## Na$_{2}$CuF$_{4}$ in No. 1
ML-HSE06 hybrid DFT results
electronic permittivity: 2.04

## C$_{3}$H$_{5}$PO$_{2}$SZn in No. 19
ML-r2SCAN and r2SCAN+rVV10 results
electronic permittivity: 3.13

## BaAl$_{2}$Si$_{3}$O$_{4}$N$_{4}$ in No. 36
ML-HSE06 hybrid DFT results
electronic permittivity: 3.23

## KTi2(AsO4)3 in R-3c, rhombohedral
ML-r2SCAN meta-GGA results
electronic permittivity: 3.64